Learned estimates of DFT results for known or invented materials (not calculations):

## monoclinic Na₂NbTl₄Sn₂I₁₈ (C2/c)
ML-r2SCAN+rVV10 results
average phonon wavenumber: 74.6 cm^-1